| Crystal | Symmetry | Theory | Lowest plasmon energy [eV] |
|---|---|---|---|
| Zr3InC4 | Pm-3m | ML-r²SCAN | 15.3 |
| CaMgIn₉Ga | C2/c | ML-r²SCAN | 11.3 |
| YCuGa2Si | I-4m2 | ML-r²SCAN | 15.1 |
| GeSnSe | R3̄m | ML-r²SCAN+rVV10 | 15.7 |
| Co₅Si | C2/m | ML-r²SCAN | 18.9 |
| BaNiZn₂ | Cmcm | ML-r²SCAN | 9.9 |
| La₂Ni₄AlSi₃ | P3̄m1 | ML-r²SCAN | 14.9 |
| SrAu₄Pt₈ | I4/mmm | ML-r²SCAN | 21.2 |